Properties predicted by machine learning for materials that may not exist

Compound & Space group & Theory & Predicted band gap [eV] \\
\hline
Ni$_2$RhSb & P4/mmm & ML-HSE & 0.00 \\
Sc$_3$WN$_5$ & R$\bar{3}$m & ML-HSE & 1.49 \\
Li$_6$LaSb$_3$ & R$\bar{3}$m & ML-DD-RSH-CAM with spin-orbit coupling & 0.46 \\
HPu2N3 & Immm & ML-HSE & 0.21 \\